Surrogate-model predictions

4H-SiC, La_C-Na_C pair by ML-estimated HSE06 (remark: shallow levels aren't counted) -> location of ε(+3/+2) above the valence band edge 0.31 eV
orthorhombic YF3, N interstitial carrying total charge -1 by surrogate HSE06 -> hopping barrier for long-range diffusion 0.92 eV
GeO2 [P3121], N interstitial, q = +1, α-quartz by ML-r2SCAN -> rate-limiting migration barrier 1.32 eV
wurtzite AlN [P63mc], As on Al's site next to Zr on Al's site by ML-HSE06 (remark: shallow levels aren't counted) -> 0/-1 level relative to the VBM 4.46 eV